Machine-learning estimates, not calculations

With ML-predicted r2SCAN+rVV10, we obtain for tetragonal SrNb4O6(001)/cubic Rb2Se(111) (remark: this method failed a lab check: work of separation) a work per unit area to separate the interface into two free surfaces of 0.39 J m-2.